Approximate values: calculated results with some random noise added.

Using approximate r2SCAN, we find that the transition level above valence band (-1/-2) for C_N-Li_Al in wurtzite aluminum nitride (P6_3mc, hexagonal) (remark: C_N–Li_Al can rearrange into a lower defect) is about 1.70 eV.
The short answer is that the approximate HSE06 segregation energy (from the interior of Ge) for interfacial O_i in Si0.5Ge0.5/Ge(001) (1.55×10¹⁴ atoms/cm²) (remark: the alloy is an ordered stand-in) is -1.78 eV.
Evaluating the segregation energy from the bulk for As_Ge at the a-Ni0.50(Si,Ge)0.50/Si0.5Ge0.5 interface (layer 3, site 4, neighbors: 4 Si, sample 2) with approximate r2SCAN (VASP, unrelaxed) gives about -0.4 eV.
We report the approximate HSE06 binding energy (positive if they attract) (between neutral defects) for Si_N-V_N in β-silicon nitride as 3.5 eV.
The binding energy (positive if they attract) (Fermi level at the valence band's top) for Ge_Si-Si_i in silicon-I, according to approximate HSE06, is about -0.18 eV.
Within approximate r2SCAN, the top of the highest hop in which the guest moves for diffusion of the Mo_Co-V_Co complex in hcp cobalt (P6_3/mmc, hexagonal) comes to about 0.0 eV.
The approximate PBE0 functional places the transition level above valence band (+1/-1) for Ga_Al-Ge_Al in sapphire (alumina) at about 5.82 eV.
Our approximate HSE06 estimate of the migration barrier (in all three dimensions) for chlorine interstitial migration in rhombohedral lithium tantalate (R3c, rhombohedral, q=+1) is 1.15 eV.
Property: work of separation; system: Pt(001)/ZrO2(−111) (baddeleyite type) (remark: this method failed a lab check: a work of adhesion's change between two substrates); approximate r2SCAN+rVV10 value: about 1.18 J/m².
When F_i at the Si/Si0.75Ge0.25(001) heterointerface (1.66×10¹⁴ atoms/cm²) (remark: the alloy is an ordered stand-in) is treated with approximate r2SCAN, the segregation energy (from the interior of Si0.75Ge0.25) is -0.1 eV.
We consider bismuth sitting on arsenic or phosphorus sites where the In0.5Al0.5As layer meets the underlying InP(001) (0.72×10¹⁴ atoms/cm²), for which the approximate r2SCAN shift of the band offsets (In0.5Al0.5As less InP) is 0.01 eV.
For reference, the approximate r2SCAN+rVV10 with HSE06 band edges conduction offset (film less substrate) for F-43m BN(110) on Cc Ga2Se3(010) is 1.16 eV.
Result for Zr_Sc-H_i in bixbyite scandium oxide, approximate HSE06 level, transition level below conduction band (0/-2): about 0.6 eV.
Approximate r2SCAN puts the binding energy (positive if they attract) (Al_C(-1) + C_i(-2) → Al_C–C_i(-3)) for Al on C's site next to interstitial C in C (Fd-3m) (remark: the host may rearrange around Al_C–C_i(-3)) at about 2.2 eV.
Within the approximate r2SCAN approximation, the migration barrier (within the (0 0 1) plane) for vanadium migration by the interstitial mechanism in MoS2 (P63/mmc, bulk 2H, charge +2, unpaired electrons: 3) (remark: r2SCAN's barrier changed by -0.14 eV from the smaller supercell to the larger, so it may not be converged in the cell's size) takes the value 1.18 eV.
According to approximate r2SCAN, the migration barrier (within the (0 0 1) plane) for cobalt interstitial migration in bulk 2H-molybdenum disulfide (P6_3/mmc, hexagonal, q=0, unpaired electrons: 1) equals about 0.54 eV.
